Machine-learning estimates, not calculations

## monoclinic HfO2 [P21/c], nearest-neighbor pair of a Re_Hf substitution and a Lu atom occupying a Hf site
surrogate HSE06 results
binding energy of the pair in charge state +1: 0.54 eV

## 4H-SiC, interstitial C atom and the Cl_Si substitutional defect side by side
estimated HSE06 results
binding energy of the +2 complex: 2.54 eV

## monoclinic Ga2O3, As_Ga-Fe_Ga pair
ML-predicted HSE06 results
binding energy (attraction positive) for As_Ga(+1) + Fe_Ga(0) → As_Ga–Fe_Ga(+1): 0.19 eV

## monoclinic ZrO2, substitutional In on the Zr sublattice next to a Mg_Zr substitution
ML-HSE06 results
binding energy when E_F lies at mid-gap: -0.26 eV

## alpha-quartz SiO2, O vacancy paired with a F_i interstitial
estimated HSE06 results
energy gain upon v_O(+2) + F_i(-1) → v_O–F_i(+1): 4.79 eV

## α-Al2O3, complex of substitutional As on the Al sublattice and an extra, interstitial H atom
ML-predicted HSE06 results
binding energy of the -1 complex: 1.7 eV

## hafnon (HfSiO4), nearest-neighbor pair of Se replacing an O atom and P substituting for Si
ML-predicted HSE06 results
energy lowering upon pairing, P_Si(-5) + Se_O(0) → P_Si–Se_O(-5): 1.39 eV

## Si [Fd-3m], Se_Si + V_Si complex in charge state +2, diamond-cubic
ML-predicted r2SCAN results
migration barrier: 1.9 eV

## SiGe, ordered as zinc blende (the real alloy is random), one C atom in place of a host Si atom and one Ru atom in place of a host Ge atom on neighbouring sites
ML-HSE06 results
complex binding energy, C_Si(0) + Ru_Ge(+2) → C_Si–Ru_Ge(+2): 0.28 eV

## wurtzite GaN, Mn_Ga-Y_Ga pair
ML-HSE06 results
remark: shallow levels aren't counted
0/-1 thermodynamic level (from VBM): 1.76 eV

## bixbyite Y2O3, -1 state of mobile interstitial Cu
ML-estimated r2SCAN results
kinetic barrier to long-range diffusion: 1.22 eV

## w-AlN, Mn_Al-S_N complex
estimated HSE06 results
remark: shallow levels aren't counted
+1/0 thermodynamic level (from VBM): 1.79 eV